These calculated values have been blurred a little, so none is exact

{"formula": "4H-SiC", "sg": "P63mc", "case": "B on C's site next to Be on Si's site", "xc": "approximate hybrid DFT (HSE06)", "remark": "B_C–Be_Si can rearrange into a lower defect", "ε(2-/-) − Ev [eV]": 1.33}
{"formula": "GaN (gallium nitride)", "case": "Li_i-Fe_Ga", "xc": "approximate hybrid DFT (HSE06)", "binding energy of the complex (Fe_Ga[-] + Li_i[+] -> (Fe_Ga–Li_i)[0], energy released on pairing) [eV]": 0.93}
{"formula": "ferroelectric orthorhombic hafnium oxide", "case": "Si_Hf-C_O", "xc": "approximate hybrid DFT (HSE06)", "ε(2-/+) − Ev [eV]": 3.94}